Surrogate-model predictions for possibly hypothetical materials

ML-HSE06 run on Cs3BeBr5 in I4/mcm finished: estimated band gap = 5.63 eV
ML-HSE06 run on SrCaCuF6 in P-31c finished: estimated band gap = 4.38 eV
ML-HSE06 run on Au2GeCoSe4 in I-4 finished: estimated band gap = 0.50 eV
ML-HSE06 run on Sm2Sc2Ge2C in I4/mmm (remark: 4f levels left out) finished: estimated band gap = 0.00 eV
ML-HSE06 run on Na2IrN in P-3m1 finished: estimated band gap = 0.00 eV
ML-HSE06 run on Ti6Al2CrIr5Au10 in C2/m finished: estimated band gap = 0.00 eV
ML-HSE06 run on CsRbSiTe3 in C2/m finished: estimated band gap = 1.92 eV
ML-HSE06 run on CoH2RhS4 in Cm finished: estimated band gap = 1.63 eV
ML-HSE06 run on La3GdLuBi3O11 in R3 finished: estimated band gap = 1.73 eV
ML-HSE06 run on NaB5C7N4 in P3m1 finished: estimated band gap = 1.01 eV
ML-HSE06 run on C14H22O2Sn in I-43d finished: estimated band gap = 5.14 eV
an ML model of an optimally tuned hybrid with spin-orbit coupling run on NiTi2O5 in Cmcm finished: estimated band gap = 3.69 eV
ML-HSE06 run on Cd8Te7S in Pmmn finished: estimated band gap = 1.44 eV
ML-HSE06 with spin-orbit coupling run on Sr2TiAg2Ge2S7 in P2_1/m finished: estimated band gap = 1.08 eV
ML-HSEsol run on K3V4O10(BO3) in P3 finished: estimated band gap = 3.72 eV
ML-HSE06 run on BaZnAs2O7 in P-1 finished: estimated band gap = 5.03 eV